Rough figures, taken from calculations and perturbed at random

monoclinic HfO2, S_O-N_i pair
functional: approximate HSE06
remark: S_O–N_i(0) can rearrange into a lower defect; S_O–N_i can rearrange into a lower defect; N_i can rearrange into a lower defect; a level of S_O–N_i may be missing
neutral binding energy: 0.23 eV

tetragonal SrTiO3 (I4/mcm), one Mg atom in place of a host Ti atom with Na occupying one Sr site as its nearest neighbour
functional: approximate HSE06
remark: sensitive to the host's soft mode; the perfect host can distort, which the reference lacks; the host may rearrange around Mg_Ti–Na_Sr(-1); the host may rearrange around Mg_Ti(0)
fixed-charge binding energy (q = -1): 0.19 eV

α-quartz SiO2, substitutional C on the Si sublattice paired with an O atom at an interstitial site
functional: approximate HSE06
pair binding energy at total charge 0: 1.06 eV

bulk 2H-MoS2, Cl on the S sublattice and one Ta atom in place of a host Mo atom on neighbouring sites
functional: approximate HSE06
charge-neutral pair binding energy: 1.5 eV

monoclinic ZrO2 (P21/c), complex of Ge on the Zr site and substitutional Hf on the Zr sublattice
functional: approximate HSE06
fixed-charge binding energy (q = 0): 0.51 eV

zircon, ZrSiO4, La on Zr's site next to La on Zr's site
functional: approximate HSE06
charge-conserving binding energy for La_Zr(+1) + La_Zr(+1) → La_Zr–La_Zr(+2): 0.47 eV

bulk hexagonal BN, nearest-neighbour pair of substitutional C on the N site and the C-on-N substitution
functional: approximate HSE06
stabilization energy of the pair in C_N(-1) + C_N(0) → C_N–C_N(-1): 0 eV

zinc-blende SiC, N_C substitution next to an extra, interstitial hydrogen atom
functional: approximate HSE06
equilibrium binding energy at the valence band's top: -0.55 eV

wurtzite GaN, S at a site normally held by N immediately neighbouring the S-on-N substitution
functional: approximate HSE06
neutral binding energy: -0.52 eV

fluorite CaF2, nearest-neighbor pair of a H_i interstitial and oxygen on the fluorine site
functional: approximate HSE06
remark: the host may rearrange around O_F(+1)
binding energy (positive if they attract) (O_F(+1) + H_i(+1) → O_F–H_i(+2)): -0.2 eV

InGaZnO4 (P2/m), complex of Sn at a Ga site and an extra, interstitial H atom, an ordered alloy
functional: approximate HSE06
binding energy (positive if they attract) (between neutral defects): -0.23 eV

germanium, nearest-neighbour pair of the P-on-Ge substitution and substitutional Bi on the Ge site
functional: approximate HSE06
binding energy (Fermi level at mid-gap): -0.31 eV

zinc-blende GaP (F-43m), nearest-neighbor pair of a missing gallium atom and a S_P substitution
functional: approximate HSE06
remark: v_Ga can rearrange into a lower defect
binding energy at E_F = mid-gap: 1.47 eV

silicon, B replacing a Si atom next to N replacing a Si atom
functional: approximate HSE06
binding energy with the Fermi level at mid-gap: 0.3 eV

bixbyite In2O3 (Ia-3), Si on the In sublattice with Sn on the In sublattice as its nearest neighbour
functional: approximate HSE06
complex binding energy, Si_In(+1) + Sn_In(+1) → Si_In–Sn_In(+2): 0.03 eV

C-type Y2O3, Hf replacing an Y atom next to Si substituting for Y
functional: approximate HSE06
binding energy of the -1 complex: 0.78 eV

Hf0.5Zr0.5O2 in hafnia's polar orthorhombic form, with Hf and Zr in alternate (001) planes, substitutional Al on the Hf site and substitutional N on the O site on neighbouring sites
functional: approximate HSE06
remark: Al_Hf–N_O(+4) has rearranged away from the named sites; the host may rearrange around N_O(+5); N_O(+5) may not be converged
binding energy associated with Al_Hf(-1) + N_O(+5) → Al_Hf–N_O(+4): 3.36 eV

α-Al2O3 (R-3c), N_O-V_O complex
functional: approximate HSE06
association energy for N_O(0) + v_O(+2) → N_O–v_O(+2): 0.53 eV

β-Ga2O3, Zn_Ga-H_i pair
functional: approximate HSE06
binding energy at E_F = the conduction band's bottom: 0.41 eV

zinc-blende CdTe, substitutional Br on the Te sublattice next to a vacant Cd site
functional: approximate HSE06
binding energy of the complex formed via Br_Te(+1) + v_Cd(-2) → Br_Te–v_Cd(-1): 0.79 eV

zinc-blende InP (F-43m), Cd on In's site next to N on P's site
functional: approximate HSE06
binding energy (positive if they attract) (between neutral defects): 0.26 eV

wurtzite ZnO, Ag atom occupying a Zn site next to interstitial Li
functional: approximate HSE06
fixed-charge binding energy (q = 0): 0.49 eV

rhombohedral LaAlO3 (R-3c), complex of a Si_Al substitution and the O vacancy
functional: approximate HSE06
binding energy of the pair in charge state +1: 0.09 eV

C (Fd-3m), vacancy of C next to a vacancy of C
functional: approximate HSE06
pair binding energy for a Fermi level at mid-gap: 3.37 eV

hafnon (HfSiO4), nearest-neighbour configuration of Ti on the Hf sublattice and one P atom in place of a host Si atom
functional: approximate HSE06
fixed-charge binding energy (q = +1): -0.01 eV

rutile (TiO2), F in place of one O atom paired with a Mg atom occupying a Ti site
functional: approximate HSE06
remark: sensitive to the host's soft mode
binding energy with pair and constituents neutral: 2.72 eV

orthorhombic Si2N2O, V_N defect as a nearest neighbour of substitutional Al on the Si site
functional: approximate HSE06
remark: Al_Si–v_N(+2) can rearrange into a lower defect; Al_Si–v_N can rearrange into a lower defect; v_N(+3) can rearrange into a lower defect; v_N can rearrange into a lower defect
fixed-charge binding energy for Al_Si(-1) + v_N(+3) → Al_Si–v_N(+2): 2.68 eV

c-BAs, complex of the V_B defect and one Si atom in place of a host B atom at nearest-neighbour separation
functional: approximate HSE06
binding energy (attraction positive) for Si_B(+1) + v_B(0) → Si_B–v_B(+1): 0.63 eV